1. La₅₃H₄₇ glass (at.%, mass density 1.802 g cm⁻³): ML-r²SCAN (remark: a learned potential made the glass) static dielectric constant 16.1
2. HfO₂–SiO₂–Y₂O₃ glass (44.4 mol% HfO₂, 38.6 mol% SiO₂, 17 mol% Y₂O₃): ML-r²SCAN (remark: a learned potential made the glass) static dielectric constant 13.1
3. MgO–SiO₂ glass (57 mol% MgO, 43 mol% SiO₂): ML-r²SCAN (remark: a learned potential made the glass) static dielectric constant 7.5
4. amorphous W70La30 oxide: ML-r²SCAN (remark: a learned potential made the glass) static dielectric constant 12.3
5. SiO₂–Sc₂O₃–CaO glass (87.2 mol% SiO₂, 6.4 mol% Sc₂O₃, 6.4 mol% CaO): ML-r²SCAN (remark: a learned potential made the glass) static dielectric constant 5.25
6. In₂O₃–MgO–ZnO–Ga₂O₃ glass (33.1 mol% In₂O₃, 28.8 mol% MgO, 27.3 mol% ZnO, 10.8 mol% Ga₂O₃): ML-r²SCAN (remark: a learned potential made the glass) static dielectric constant 13.8
7. amorphous Zr37Zn33Y30 oxide: ML-r²SCAN (remark: a learned potential made the glass) static dielectric constant 19.9
8. amorphous Na71Si23Zr6 oxide: ML-r²SCAN (remark: a learned potential made the glass) static dielectric constant 7.9